Approximate values from a learned model for possibly hypothetical materials (not first-principles results)

ML-r²SCAN run on AcInO2Se (space group P21/m) (remark: without LO-TO splitting) finished: highest Γ-point phonon frequency = 533 1/cm